# Surrogate-model predictions for materials that may not exist (not first-principles results)

When Sn15H15NSe2 (P-1) is calculated with ML-r²SCAN+rVV10 shifted to the HSE06 gap, the birefringence at 589 nm is 0.7.
We ran ML-r²SCAN shifted to the HSE06 gap on LaAsO4 (I41/amd) and found that its birefringence at 589 nm is 0.09.